{"compound": "AlNbO₄(001) (C2/m)/BeF₂(10-11) (P3₁21) stack", "method": "ML-r²SCAN+rVV10 with HSE06 band edges", "valence offset (film less substrate) [eV]": 3.02}
{"compound": "Cmc21 Ca3Ti2O7(110) on Fdd2 PtF4(100)", "method": "ML-r²SCAN+rVV10 with HSE06 band edges", "valence offset (film less substrate) [eV]": 0.62}
{"compound": "BaHCl(001) (P4/nmm)/KTbS₂(0001) (R-3m) stack, lattice match 2", "method": "ML-r²SCAN+rVV10 with HSE06 band edges", "remark": "4f levels left out", "valence offset (film less substrate) [eV]": -3.69}
{"compound": "GaP(110) (F-43m)/Ba₂Bi₂O₅(100) (P2₁/c) stack", "method": "ML-r²SCAN+rVV10 with HSE06 band edges", "valence offset (film less substrate) [eV]": 1.28}